## amorphous SiO2/HfO2 interface modified by an oxide layer of 75 at.% V and 25 at.% Li on a cation basis
ML-r2SCAN results
remark: a learned potential made the glass; this method failed a lab check; the HfO2 is largely crystalline
Vth change: -0.522 V

## amorphous SiO2/HfO2 interface modified by an oxide layer of 50 at.% Mg and 50 at.% Tm on a cation basis
ML-r2SCAN results
remark: a learned potential made the glass; this method failed a lab check; the HfO2 is largely crystalline
Vth change: -0.286 V

## amorphous SiO2/HfO2 interface modified by an oxide layer of 75 at.% Li and 25 at.% Mo on a cation basis
ML-r2SCAN results
remark: a learned potential made the glass; this method failed a lab check; the HfO2 is largely crystalline
Vth change: -0.866 V

## amorphous SiO2/HfO2 interface modified by an oxide layer of 75 at.% B and 25 at.% Y on a cation basis
ML-r2SCAN results
remark: a learned potential made the glass; this method failed a lab check; the HfO2 is largely crystalline
Vth change: -0.229 V

## amorphous SiO2/HfO2 with an oxide layer of 75% La and 25% Ti
ML-r2SCAN results
remark: a learned potential made the glass; this method failed a lab check; the HfO2 is largely crystalline
Vth change: -0.496 V

## amorphous SiO2/HfO2 with an oxide layer of 75% Dy and 25% Hg
ML-r2SCAN results
remark: a learned potential made the glass; this method failed a lab check; the HfO2 is largely crystalline
Vth change: -0.661 V

## SiO2/HfO2 (amorphous, dipole layer: K oxide)
ML-r2SCAN results
remark: a learned potential made the glass; this method failed a lab check; the HfO2 is largely crystalline
Vth change: -2.102 V

## amorphous SiO2/HfO2 with an oxide layer of 75% P and 25% Ga
ML-r2SCAN results
remark: a learned potential made the glass; this method failed a lab check; the HfO2 is largely crystalline
Vth change: -0.298 V

## amorphous SiO2/HfO2 with an oxide layer of 75% Zr and 25% V
ML-r2SCAN results
remark: a learned potential made the glass; this method failed a lab check; the HfO2 is largely crystalline
Vth change: -0.144 V

## amorphous SiO2/HfO2 interface modified by an oxide layer of 75 at.% Ga and 25 at.% V on a cation basis
ML-r2SCAN results
remark: a learned potential made the glass; this method failed a lab check; the HfO2 is largely crystalline
Vth change: 0.076 V

## amorphous SiO2/HfO2 interface modified by an oxide layer of 75 at.% Be and 25 at.% Mo on a cation basis
ML-r2SCAN results
remark: a learned potential made the glass; this method failed a lab check; the HfO2 is largely crystalline
Vth change: 0.077 V

## amorphous SiO2/HfO2 with an oxide layer of 75% Sr and 25% Ga
ML-r2SCAN results
remark: a learned potential made the glass; this method failed a lab check; the HfO2 is largely crystalline
Vth change: -0.889 V